{"formula": "N4S4Sc6TiZr2", "sg": "F-43m", "xc": "ML-r²SCAN", "ħω_p [eV]": 2.23}
{"formula": "erbium dihydride (ErH2)", "sg": "Fm-3m", "case": "neutral hydrogen vacancy (V_H), in the hydrogen-rich limit", "xc": "ML-r²SCAN", "formation energy E_f [eV]": 1.93}
{"formula": "a-In0.6Si0.4O1.46N0.16 deposited on Ge", "xc": "ML-r2SCAN with hybrid band edges", "remark": "a learned potential made the glass; this method failed a lab check", "conduction band offset (In0.6Si0.4O1.46N0.16 minus Ge) [eV]": 0.45}
{"formula": "Au3CuTe4", "sg": "C2", "xc": "ML-r2SCAN+rVV10", "shear modulus G [GPa]": 13.2}